Estimates, from a fitted model

# ML-estimated band gap [eV]; ML-estimated T_m [K]; ML-estimated volume per atom [Å³]; ML-estimated Debye temperature [kelvins]
Ag2CuO2 is 1.0 1105 13.8 196
MnSrSeO is 2.3 1647 21 258
PtGe3S8 is 1.9 954 23 233
Bi0.96Y0.04Mn2O6P is 3.2 1370 13.0 376
AsGaO18Ru4Yb4 is 1.4 1659 11.9 411
CsSmCdS3 is 3.1 1451 29 196
Y4Pd(SeO3)4 is 2.5 1381 15.1 342
SrGeN2 [#166] is 3.2 1739 14.8 391
Na0.04Li1.96Cd3Se4O12 [#2] is 4.8 946 14.5 277
Bi2Te2.12Se0.88 is 0.24 884 33 166
BH4O5.88Te0.12Br3 is 3.4 420 14.3 209
TlInTe0.06Se1.94 is 1.4 1025 28 150
PrTeClO is 1.9 1335 24 221
SrCdIr2O6 is 0.21 1513 12.3 341
Rb3Sc4Ag9S12 is 1.8 1218 22 214
Gd0.85Lu0.15H3 is 2.5 1321 10.0 396
Mn0.03Pb2.97SO6 is 3.7 1118 16.5 193
cubic CaRbBr3 is 6.6 1003 35 166
Li1.08Cu0.92ZnSnS4 is 1.9 1209 21 317
Ca0.36La2.64Te4 is 1.0 1834 32 201
Ga1.3Fe0.7O3 is 2.6 1749 10.4 585
MgLa2O4 is 5.1 2213 13.8 452
La2SnIrO6 is 1.4 1987 13.4 366
Ba3SnP2S8 [#62] is 2.9 1304 26 222